# Neural-network predictions for real and hypothetical materials

Task: estimate the ML-r2SCAN+rVV10 result for La2CaZn2Ge2 (#166).
Answer: mean imaginary part of the interband dielectric function from 800 to 2500 nm 23.5

Task: estimate the ML-r²SCAN result for Sr5Zn2AgSn4Pd (R3m).
Answer: sound velocity vT (shear mode) 2.10 km/s